| crystal | space group | method | bulk modulus K [GPa] |
|---|---|---|---|
| orthorhombic LuNiC2 | Amm2, No. 38 | ML-r2SCAN | 180 |
| tetragonal HgAl2O4 | I-4, No. 82 | ML-r2SCAN | 99 |
| Hf3SnO8 | P31m | ML-r²SCAN+U | 196 |
| orthorhombic Sc(H2VO4)3 | Amm2, No. 38 | ML-r2SCAN | 40.6 |
| orthorhombic Y2FePt3Si4 | C222, No. 21 | ML-r2SCAN | 153 |
| Sn2Ge2Sb5 | P6/mmm | ML-r2SCAN | 41.0 |
| orthorhombic Y3Cu3Ga2Sn | Amm2, No. 38 | ML-r2SCAN | 88 |
| cubic gadolinium molybdate (Gd2Mo3O12) | Ia-3d, No. 230 | ML-r²SCAN+rVV10 | 45.3 |
| Sr2NiZnN | P21/m | ML-r2SCAN | 47.0 |
| monoclinic SbGe16Si6O44(PO4) | C2, No. 5 | ML-r2SCAN | 37.1 |
| monoclinic Y2Si3Tc3Ge | C2/c, No. 15 | ML-r2SCAN | 159 |
| monoclinic BaSrYTaO6 | Pc, No. 7 | ML-r2SCAN | 145 |
| CaMo2O4 | Pnma | ML-r²SCAN+U | 168 |
| hexagonal Pd2SnSb | P-6m2, No. 187 | ML-r2SCAN | 117 |
| triclinic Zn3Bi6SeS2O21 | P1, No. 1 | ML-r2SCAN | 60 |
| tetragonal Ca2Ir4AlGe3 | P-4m2, No. 115 | ML-r2SCAN | 148 |